Estimates from a network trained on simulations.

Compound & Symmetry & System & Functional & Remark & Result \\
\hline
YCaPd4Sn2 & P-6m2 & - & ML-r2SCAN & - & plasma frequency 5.45 eV \\
Br$_{6}$HgNpTl$_{2}$ & R3, #146 & - & ML-HSE06 & - & electronic permittivity 4.09 \\
DySbO4 & I41/amd & - & ML-GW (G0W0 from r2SCAN) & 4f levels left out & estimated band gap 5.26 eV \\
Co$_{2}$N$_{7}$Rb$_{4}$W$_{2}$(2 1 1) surface & P-1, #2 & - & ML-r2SCAN & - & surface energy 0.47 J/m2 \\
Ti$_{3}$Pt$_{5}$ on diamond(111) & - & - & ML-r2SCAN with HSE06 band edges & this method failed a lab check & electron barrier 4.00 eV \\
C$_{10}$H$_{4}$O$_{2}$S$_{2}$ & P2$_{1}$/c, #14 & - & ML-r2SCAN+rVV10 & - & hole mass 4.0 m_e \\
TaIr3 & Fm-3m & - & ML-PBEsol + SOC & - & resistivity at 300 K 9.1 μΩ cm \\
Al$_{5}$Rh$_{3}$ & I4/mmm, #139 & - & ML-r2SCAN & - & plasma frequency 3.91 eV \\
MnV4O12 & P1 & - & ML-r2SCAN & - & shear modulus 34.7 GPa \\
B$_{2}$Co$_{5}$Si & I4/mcm, #140 & B/Si site exchange, charge: 0 & ML-r2SCAN & - & energy to exchange two nearby atoms 1.46 eV \\
HfV$_{2}$(11-20) surface & P6/mmm, #191 & - & ML-r2SCAN+rVV10 & - & surface energy 2.42 J/m2 \\
Ge$_{3}$Nb$_{2}$O$_{13}$Zn$_{2}$(1 2 -1) surface & P-1, #2 & - & ML-r2SCAN & - & surface energy 0.96 J/m2 \\
amorphous Ti1O0.8N0.8 on Si & - & - & ML-r2SCAN with hybrid band edges & a learned potential made the glass; this method failed a lab check & electron barrier -0.16 eV \\
amorphous Ga68Na23Ge9 oxide & - & - & ML-r2SCAN+rVV10 & a learned potential made the glass & density 4.52 g/cm³ \\
Pt$_{2}$Ta & Cmcm, #63 & - & ML-r2SCAN & - & resistivity at 300 K 24.3 μΩ cm \\
Pt(001) on YF3(001) (β-YF3 structure) & - & - & ML-r2SCAN+rVV10 with HSE06 band edges & - & electron barrier 5.38 eV \\
amorphous Ge22Si11Se44Te23 & - & - & ML-r2SCAN+D3 & a learned potential made the glass & estimated gap without tail states 1.39 eV \\
F$_{5}$PdY & P-1, #2 & - & ML-r2SCAN & - & shear modulus 16.9 GPa \\
AlBr$_{2}$GaS$_{2}$ & Pm, #6 & - & ML-r2SCAN & - & bulk modulus 13.5 GPa \\
As$_{2}$Cd$_{2}$Sr & P-3m1, #164 & - & ML-r2SCAN & - & estimated band gap 0.68 eV \\
LiTe$_{6}$Th$_{2}$Tl$_{3}$ & C2/m, #12 & - & ML-r2SCAN+rVV10 & - & electron effective mass 0.94 m_e \\
Fm-3m CoSi2(111) on I4/mmm Nd2O2Te(103) & - & - & ML-r2SCAN+rVV10 with HSE06 band edges & this method failed a lab check; 4f levels left out & electron barrier 1.05 eV \\
AlRaSbTe$_{2}$Zn(1 1 0) surface & P222$_{1}$, #17 & - & an ML model of the study of adsorption in HSE06 (starting from r2SCAN's structures) & - & adsorption energy of HCOO by HSE06 -1.93 eV \\
BaY2(P2O7)2 & P-1 & Ba vacancy, in the growth that favours it most & ML-r2SCAN with HSE06 band edges & further charges may be stable & formation energy with Fermi level in mid gap -0.60 eV \\